Q: What does ML-r²SCAN+rVV10 give for rhombohedral Cu5AlS4 (R3m)?
A: The mh is 0.96 m₀.

Task: estimate the ML-DFT (r2SCAN) result for tetragonal NaGaCr2O8 (I-4m2).
Answer: mh 4.0 m₀

Q: What does ML-r²SCAN+rVV10 give for PuAg2HgCl4F4 (Pbcm)?
A: The mh is 3.3 m₀.

Task: estimate the ML-r²SCAN+U result for tetragonal Ba4USn3O12 (I4/mmm).
Answer: mh 6.9 m₀

Q: What does ML-DFT (r2SCAN) give for monoclinic KNa2ZrScSe5 (C2)?
A: The mh is 0.77 m₀.

Q: What does ML-DFT (r2SCAN) give for SrZr2Ga3Ag2F21 (R-3)?
A: The mh is 42 m₀.

Q: What does ML-r²SCAN+rVV10 give for triclinic C10Br14CdN4O4 (P-1)?
A: The mh is 6.6 m₀.

Task: estimate the ML-DFT (r2SCAN) result for orthorhombic ordered Sr0.5Ca0.5F2 (Cmc2_1).
Answer: mh 9.7 m₀

Q: What does ML-DFT (r2SCAN) give for tetragonal Sr3Al2Zr2SiO12 (I4_1/acd)?
A: The mh is 5.6 m₀.

Q: What does ML-r²SCAN+rVV10 give for hexagonal PrHS (P6_3/mmc)?
A: The mh is 0.60 m₀.

Task: estimate the ML-r²SCAN+rVV10 result for monoclinic HfTl2H2Br4 (P2_1).
Answer: mh 1.39 m₀

Q: What does ML-DFT (r2SCAN) give for orthorhombic Li2NpSe3 (Cmmm)?
A: The mh is 1.71 m₀.